Estimated by a model fitted to DFT

| compound | space group | case | method | remark | result |
|---|---|---|---|---|---|
| HfSiO4 | I41/amd | As on O's site next to interstitial Cu | estimated HSE06 | shallow levels aren't counted | (2+/3+) defect level above the top of the valence band 1.72 eV |
| hafnium oxide (HfO₂) | Pca2₁ | (Ti_Hf + Naᵢ) complex | surrogate HSE06 | - | E_b (Ti_Hf⁻ + Naᵢ⁺ → (Ti_Hf-Naᵢ)⁰, energy released on pairing) 0.64 eV |
| 4H-silicon carbide | - | Mo–vacancy pair moving on the C sublattice, +1 charge state | ML-estimated r2SCAN | - | migration barrier 5.42 eV |
| MgO | Fm-3m | C on O's site next to F on O's site | ML-HSE06 | - | E_b (C_O⁶⁺ + F_O⁺ → (C_O-F_O)⁷⁺, energy released on pairing) -2.2 eV |
| zinc-blende gallium arsenide | F4̄3m | (As_Ga + I_As) complex | ML-predicted HSE06 | - | E_b (As_Ga⁰ + I_As⁰ → (As_Ga-I_As)⁰, energy released on pairing) 0.98 eV |
| HZO (HfZrO₄) | Pc | (As_Zr + Fe_Hf) complex, ordered alloy phase | ML-estimated HSE06 | - | E_b (Fermi energy at the conduction band edge, energy released on pairing) -0.8 eV |
| diamond-cubic Ge | Fd-3m | vacancy of Ge next to interstitial Cu | estimated HSE06 | - | E_b (v_Ge³⁻ + Cuᵢ⁺ → (v_Ge-Cuᵢ)²⁻, energy released on pairing) 1.54 eV |
| zinc-blende aluminum arsenide | - | N–vacancy pair moving on the As sublattice, -2 charge state | ML-predicted r2SCAN | - | migration barrier 2.62 eV |
| monoclinic gallium oxide | - | complex of substitutional Sc on the Ga site and a vanadium interstitial | ML-estimated HSE06 | shallow levels aren't counted | (0/+) defect level above the top of the valence band 3.91 eV |
| sinoite (disilicon dinitride oxide) | - | (Al_Si + In_Si) complex | ML-predicted HSE06 | shallow levels aren't counted | (0/+) defect level below the bottom of the conduction band 6.44 eV |
| alpha-quartz silica | - | (Sn_Si + v_Si) complex | ML-estimated HSE06 | shallow levels aren't counted | (-/0) defect level above the top of the valence band 3.19 eV |
| ZrO2 | P42/nmc | Ge migration by the vacancy mechanism, tetragonal, on Zr's site, paired with a vacancy of Zr, charge -4 | surrogate r2SCAN | - | migration barrier 2.97 eV |
| cuprous oxide (Cu₂O) | Pn3̄m | (N_O + Ta_Cu) complex | estimated HSE06 | - | E_b (N_O⁻ + Ta_Cu⁺ → (N_O-Ta_Cu)⁰, energy released on pairing) 1.01 eV |
| beta-Si3N4 | P63/m | Cd on Si's site next to Ti on Si's site | ML-estimated HSE06 | shallow levels aren't counted | (3-/2-) defect level above the top of the valence band 4.89 eV |
| alpha-alumina | - | (Be_Al + C_Al) complex | surrogate HSE06 | - | E_b (Be_Al⁻ + C_Al⁺ → (Be_Al-C_Al)⁰, energy released on pairing) 1.01 eV |
| zinc-blende boron arsenide | - | (Re_B + v_As) complex | ML-HSE06 | shallow levels aren't counted | (-/0) defect level above the top of the valence band 1.36 eV |
| wurtzite gallium nitride | - | Li–vacancy pair moving on the Ga sublattice, -5 charge state | ML-HSE06 | - | migration barrier 1.87 eV |
| zinc-blende ZnS | F-43m | vacancy of Zn next to interstitial N | estimated HSE06 | - | E_b (Fermi energy at mid-gap, energy released on pairing) 0.88 eV |
| ZrSiO4 | I41/amd | Ga on Si's site next to La on Zr's site | ML-HSE06 | shallow levels aren't counted | (2-/-) defect level above the top of the valence band 1.18 eV |
| wurtzite zinc oxide | - | Nb–vacancy pair moving on the Zn sublattice, +1 charge state | surrogate r2SCAN | - | migration barrier 1.72 eV |
| c-silicon | - | complex of a Be interstitial and a vanadium interstitial | surrogate HSE06 | - | E_b (Beᵢ⁰ + vanadiumᵢ⁺ → (Beᵢ-vanadiumᵢ)⁺, energy released on pairing) 1.14 eV |
| 2H-aluminum nitride | - | (Ba_Al + S_N) complex | estimated HSE06 | - | E_b (Ba_Al⁰ + S_N⁺ → (Ba_Al-S_N)⁺, energy released on pairing) 0.42 eV |
| boron nitride (BN) | F4̄3m | (Fe_B + W_B) complex | ML-estimated HSE06 | shallow levels aren't counted | (2+/3+) defect level above the top of the valence band 1.16 eV |
| zinc-blende gallium phosphide | - | Brᵢ migration, -1 charge state | ML-r2SCAN | - | migration barrier 0.92 eV |
| bixbyite In2O3 | Ia-3 | Ca on In's site next to Sr on In's site | estimated HSE06 | shallow levels aren't counted | (0/+) defect level below the bottom of the conduction band 1.96 eV |
| TaC | Fm-3m | Zr migration by the vacancy mechanism, rock-salt, on Ta's site, paired with a vacancy of Ta | surrogate r2SCAN | - | migration barrier 4.93 eV |
| A-type lanthanum oxide | - | (As_La + Mg_La) complex | ML-predicted HSE06 | shallow levels aren't counted | (5-/3-) defect level below the bottom of the conduction band 0.74 eV |
| rutile tin dioxide | - | (As_Sn + Si_Sn) complex | ML-estimated HSE06 | - | E_b (Fermi energy at the valence band edge, energy released on pairing) 0.06 eV |
| fluorite-type calcium fluoride | - | Ba–vacancy pair moving on the Ca sublattice, -2 charge state | estimated HSE06 | - | migration barrier 2.22 eV |
| GeO2 | P3121 | Se migration by the vacancy mechanism, α-quartz, on O's site, paired with a vacancy of O, charge +2 | ML-r2SCAN | - | migration barrier 2.91 eV |
| cubic cadmium telluride | - | (F_Te + Zr_Cd) complex | ML-predicted HSE06 | - | E_b (neutral pair from neutral constituents, energy released on pairing) 1.06 eV |
| garnet YAG | - | Cᵢ migration, +4 charge state | ML-estimated r2SCAN | - | migration barrier 1.56 eV |